Machine-learning estimates, not calculations

Task: estimate the surrogate r²SCAN result for migration of the silicon interstitial in bixbyite yttrium sesquioxide (2+ charge state).
Answer: migration barrier 2.01 eV